All values below are estimates from a machine-learned model of what the named method would give, not calculations or measurements. Some random noise has been added.

In ML-predicted HSE06, the pair binding strength (energy by which the neutral pair lies below its separate neutral constituents) associated with an extra Cu atom between lattice sites with a single O interstitial as its nearest neighbour in germanium is about 0.9 eV.
The ML-predicted r2SCAN result for the bulk-to-interface transfer energy (dopant energy at the best interface site minus that in the semiconductor) of the As-on-Si substitution at the Ti5Sn3/Si(111) interface (remark: an idealized interface) is about -0.79 eV.
Turning to an interface holding Al at 12.0 atoms per nm² between Nb(110) and LiYF4(101) (scheelite structure) (remark: this method failed a lab check: a work of adhesion's change between two substrates), the ML-predicted r2SCAN+rVV10 relaxed work of separation (cost per unit area of detaching the film, with the impurity on the more favourable face) amounts to 0.9 J/m2.
For a system consisting of the nearest-neighbour pair of Ba substituting for Si and an interstitial B atom in silicon (remark: all defects neutral), the ML-predicted HSE06 defect-defect binding energy is about 3.4 eV.
ML-predicted r2SCAN+rVV10 relaxed work of adhesion for TiAl(101) in contact with Hf-ended SrHfO3(010) (orthorhombic perovskite structure) across an interface containing 0.71 ML of Al (remark: this method failed a lab check: a work of adhesion's change between two substrates): 1.0 J/m2.
System: the 1NN complex of an interstitial Hf atom with a single F atom replacing O in litharge-type SnO; functional: ML-predicted HSE06; binding energy (separated minus paired, all defects neutral): about 0.12 eV.
In the ML-predicted r2SCAN description of N on a host lattice site at the interface of Ni2B on Si(111) (remark: an idealized interface), the segregation energy (final minus initial energy as the dopant leaves the semiconductor interior for the best interface site) is -2.20 eV.
